Learned estimates of DFT results for possibly hypothetical materials

We ran ML-r²SCAN+rVV10 on C32H32N2O4S4 (1 3 1) in P-1, No. 2 and found that its γ_surf is 0.1 J/m^2.

When the (31-1) surface of La2Ir2Sn in C2/c is calculated with ML-r2SCAN, the γ_surf is 0.9 J/m^2.

When BiCd2SbO6 (0 0 1) in P21, No. 4 is calculated with ML-r2SCAN, the γ_surf is 0.8 J/m^2.

We ran ML-r²SCAN+rVV10 on Sc2Ta2W3O2 (0001) in P-3m1, No. 164 and found that its γ_surf is 2.1 J/m^2.